Values estimated by a neural network for materials that may not exist.

ML-r²SCAN run on Ra3Er2O5Br2 [I4/mmm] (remark: 4f levels left out) finished: predicted band gap = 4.2 eV
ML-r²SCAN run on ScPt3 contact to InGaP2(001) finished: interfacial energy = 0.3 J/m2
ML-r²SCAN run on PdCuGa4 [I4/mcm] finished: modulus of rigidity = 28 GPa
ML-r2SCAN+rVV10 with HSE06 band edges run on Pm-3m TbMg(110) on Fm-3m Cs2ZrCl6(100) (remark: this method failed a lab check; 4f levels left out) finished: Schottky barrier Φn = 0.5 eV